ML-r2SCAN, quasi-harmonic to first order predicts that lanthanum lead nitride (La2PbN) [P4/nmm, No. 129] has a r²SCAN orientation-averaged coefficient of linear thermal expansion at room temperature of 10.6 10⁻⁶/K.
ML-r2SCAN+rVV10 gives neutral V_{Mn} in sodium manganese arsenide (Na2MnAs2) [Ibam, No. 72] (Mn-rich) a defect formation enthalpy ΔHf of 1.99 eV.
ML-r2SCAN+rVV10 gives amorphous Hf0.61Al0.23La0.16O1.8 (remark: a learned potential made the glass) a formation energy per atom (E_form) of -3.65 eV atom⁻¹.
ML-RPBE gives the (0001) face of gallium zinc phosphide (Ga5ZnP) [P31m, No. 157] an E_ads(H) from RPBE of 0.26 eV.
ML-r2SCAN and r2SCAN+rVV10 gives Ga2BaPoSe2S3 [P21, No. 4] an electronic dielectric constant of 6.33.
ML-r2SCAN+rVV10 with HSE06 band edges gives monolayer GeS on Pb(100) (remark: this method failed a lab check) an n-type barrier height of 0.88 eV.
ML-HSE06 gives VLaBe6O4N4 [P-42m, No. 111] a predicted energy band gap of 3.06 eV.
ML-r2SCAN on a learned potential's paths predicts that Mg vacancy (Vac_{Mg}) diffusion in magnesium orthovanadate [Cmce, No. 64] (ion charge: 2, path: the easiest) has a migration barrier Em of 1.12 eV.
ML-r²SCAN gives Ca2PdAgZn4 intermetallic [Amm2, No. 38] a ħω_p of 4.96 eV.
ML-r²SCAN predicts that Pt3Pb on amorphous HfO2 (remark: a learned potential made the glass) has a work of adhesion Wad for rigid separation of 0.79 J/m^2.
ML-r2SCAN+rVV10 gives ThOS(001) covered by Mg(0001) (remark: this method failed a lab check) a work per unit area to separate the interface into two free surfaces of 0.70 J/m^2.
ML-HSE06 gives potassium copper vanadium selenide (KCu2VSe4) [Ama2, No. 40] a predicted energy band gap of 1.77 eV.
ML-r²SCAN gives YTa2Ga2 [I4/mmm] a resistivity ρ at 300 K of 27.7 uOhm cm.
ML-r²SCAN predicts that the dilute limit of Sc doping in aluminium [P4132, No. 213] has a dissolution energy from the elemental solute of -1.08 eV.
ML-HSE06 gives C6H8N2S4 [P21/c, No. 14] a predicted energy band gap of 3.54 eV.
ML-HSE06 predicts that cesium potassium protactinium telluride (CsKPa2Te6) [P3m1, No. 156] has a predicted energy band gap of 1.17 eV.
ML-r2SCAN+D3 predicts that amorphous Se0.51Sb0.21Te0.17As0.11 (remark: a learned potential made the glass) has a predicted electronic band gap ignoring tail states of 1.19 eV.
ML-r2SCAN with HSE06 band edges predicts that P_{Si} in silicon(IV) oxide [Cc, No. 9] (remark: further charges may be stable) has an ε(-1/0) − Ev of 6.03 eV.
ML-r2SCAN+rVV10 gives ordered Hg0.5Cd0.5S [P3m1, No. 156] an orientation-averaged linear expansion coefficient α(300 K) of 3.0 10⁻⁶/K.
ML-r2SCAN+rVV10 gives Se6H4Te4 [P21/c, No. 14] an effective mass of electrons of 0.48 m0.
ML-r2SCAN+rVV10 with HSE06 band edges gives the interface between Sn(100) and orthorhombic perovskite-structured YAlO3(001) an n-type barrier height of 3.44 eV.
ML-r²SCAN predicts that the dilute limit of As doping in elemental tin [P63/mmc, No. 194] has a dissolution energy from the elemental solute of 0.27 eV.
ML-HSE06 predicts that cesium thulium magnesium telluride (CsTmMgTe3) [Cmcm, No. 63] has an electronic dielectric constant of 5.40.
ML-r2SCAN+rVV10 predicts that GeSiO3(100) [P21/c, No. 14] (from the bulk band edges) has an ionization potential of 6.10 eV.